Estimates, from a fitted model

RbY(TeS3)2 has an ML-estimated band gap that is 1.8 eV.

FeBi3PI3O7 has an ML-estimated bulk modulus that is 45.3 GPa.

PbBi0.6Sb1.4Te4 has an ML-estimated band gap that is 0.45 eV.

LuS2 has an ML-estimated electron affinity E_A that is 3.2 electron-volts.

LiMgIn3N4 has an ML-estimated bulk modulus that is 124 GPa.

RbSnCl3 has an ML-estimated bulk modulus that is 16.7 GPa.

Se0.9Te0.1O2 has an ML-estimated band gap that is 3.6 eV.

Zr0.9Ba0.1Br2.87 has an ML-estimated energy of formation that is -1.7 eV per atom.

FePbCu2 has an ML-estimated elastic stiffness c_11 that is 90 GPa.

Ge0.97Si0.03O2 has an ML-estimated band gap that is 4.1 eV.

CsFe0.4Co0.6F3 has an ML-estimated band gap that is 3.4 eV.

Zn(BeAs)2 [P-3m1] has an ML-estimated cell parameter c that is 6.00 Å.